Source of all values: a machine-learned model estimating the named method's output, not calculations or measurements. Some random noise has been added.

For the relaxed adhesion energy (work per area to split the interface, minimized over which surface keeps the impurity) for an overlayer of Cd(0001) on tetragonal zirconia-type HfO2(001) with C at a dose of 7.9e14 cm^-2 at the buried interface (remark: not checked against measurements), the estimated r2SCAN value is 0.1 J/m2.
Within the estimated r2SCAN+rVV10 approximation, the relaxed adhesion energy (work per area to split the interface, minimized over which surface keeps the impurity) for the Ni(001)/rock salt-type TiN(001) boundary decorated with a sheet density of 8.7e14 F atoms per cm² (remark: this method has passed no lab check, and failed one on pairs that react) takes the value 0.9 J/m².
In the estimated r2SCAN+rVV10 description of an overlayer of Ca(111) on Al-ended 211 MAX-type Ti2AlC(0001) with 9.3 F atoms per square nanometre at the buried interface (remark: this method has passed no lab check, and failed one on pairs that react), the relaxed work of adhesion is about 0.97 J/m2.
The relaxed work of adhesion that estimated r2SCAN+rVV10 assigns to the Bi(0001)/Al-ended 211 MAX-type V2AlC(0001) interface with 9.6 atoms of B per square nanometre (remark: this method has passed no lab check, and failed one on pairs that react) is 0.5 J/m2.
The value we adopt for the estimated r2SCAN+rVV10 work of separation (relaxed, with the impurity staying on whichever surface gives the lower energy) of an overlayer of Ga(010) on MgF2(110) (rutile structure) with 1.0e15 Zr atoms per square centimetre at the buried interface (remark: this method failed a lab check: a work of adhesion's change between two substrates) is about 0.53 J/m2.
Estimated r2SCAN predicts the work of separation (relaxed, with the impurity staying on whichever surface gives the lower energy) for Au(111)/BaWO4(001) (scheelite structure) with S impurities at 1.1e15 cm⁻² between film and substrate (remark: not checked against measurements) to be 0.0 J/m².
Estimated r2SCAN+rVV10 relaxed separation work (lower of the values for leaving the impurity on the film or on the substrate) for a film of Rh(111) on corundum-type Al2O3(0001) with Ti impurities at 8.9e14 cm⁻² at the interface (remark: this method failed a lab check: a work of adhesion's change between two substrates): about 2.7 J/m2.
Result for an interface holding F at 12.0 atoms per nm² between Ag(111) and fluorite-type NiSi2(111) (remark: not checked against measurements), estimated r2SCAN level, relaxed interfacial work of separation: 0.4 J/m2.
Density functional theory with estimated r2SCAN+rVV10 puts the interfacial work of separation for TiN(001)/TiB(210) (FeB structure) with 0.28 ML of N between film and substrate (remark: this method has passed no lab check, and failed one on pairs that react) at 0.36 J/m2.
In the estimated r2SCAN description of an overlayer of Ir(111) on V-ended aluminium diboride-type VB2(0001) with C at 5.6 atoms per nm² at the buried interface (remark: not checked against measurements), the work of separation (relaxed separated slabs minus the joined interface, per unit area, with the impurity on its preferred side) is about 4.39 J/m2.
The estimated r2SCAN+rVV10 data give the work of separation after relaxation for the Mo(110)/FeSi-type CoSi(110) stack with Cl at a dose of 9.8e14 cm^-2 between the layers (remark: this method has passed no lab check, and failed one on pairs that react) as 0.40 J/m².
Based on estimated r2SCAN+rVV10, the work of separation (relaxed, with the impurity staying on whichever surface gives the lower energy) for a film of Be(0001) on MgF2(101) (rutile structure) with 9.8e14 B atoms per square centimetre at the interface (remark: this method failed a lab check: a work of adhesion's change between two substrates) is estimated at about 0.5 J/m².
The estimated r2SCAN+rVV10 prediction for the relaxed film-substrate work of separation of an overlayer of Os(0001) on C-ended tungsten carbide-type WC(0001) with an amount of H equivalent to 2/3 ML at the buried interface (remark: this method has passed no lab check, and failed one on pairs that react) is 2.3 J/m².
For Tl(0001) deposited over Cl at an areal density of 12.7 nm^-2 on MoSi2(001) (molybdenum disilicide structure) (remark: not checked against measurements), estimated r2SCAN gives the relaxed separation work (lower of the values for leaving the impurity on the film or on the substrate) as about 0.18 J/m².
What does estimated r2SCAN+rVV10 give for the relaxed work of separation of an interface holding O at a dose of 2.4e14 cm^-2 between TiN(001) and Si2N2O(110) (sinoite structure) (remark: this method failed its lab check)? 1.5 J/m².
With estimated r2SCAN, the relaxed work of adhesion for the Re(0001)-on-TaN-ended ε-TaN-type TaN(11-21) interface carrying Mn at 0.62 monolayer coverage (remark: not checked against measurements) is about 4.33 J/m².
